Machine-learning estimates for possibly hypothetical materials

- Ba2SiB2O7 (P-421m, no. 113): ML-r²SCAN static k value 9.0
- monoclinic NaErO₂ (C2/c, No. 15), Ag substitutional on Er: ML-r2SCAN with HSE06 band edges (remark: further charges may be stable; 4f levels left out) (0/-) acceptor level above the valence band 1.97 eV
- AlO0.33N0.78/Ge: ML-r2SCAN with hybrid band edges (remark: a learned potential made the glass; this method failed a lab check) conduction-band offset (insulator minus the semiconductor) 1.81 eV
- Bi4Nb3Sc2O18 (Cm, no. 8): ML-r²SCAN electronic dielectric permittivity εel (r2SCAN meta-GGA) 6.16
- Al3Ru (P63/mmc, no. 194): ML-r2SCAN+rVV10 predicted E_gap 0.00 eV
- CdBeSi2As4 (I-4, no. 82), Be–Cd exchange defect, charge: 0: ML-r²SCAN swap energy ΔE_swap for two nearby atoms -0.06 eV
- KSrVO4 (P21/c), temperature: 300: ML-r²SCAN directionally averaged lattice thermal conductivity κl at 300 K for a monoisotopic composition (Peierls–Boltzmann equation, r2SCAN) 1.01 W/m·K
- sinoite (Si2ON2), Sc_Si defect, under the most favorable growth conditions for the defect: ML-r2SCAN with HSE06 band edges (remark: further charges may be stable) formation energy ΔEf with the Fermi level at the center of the bandgap 2.19 eV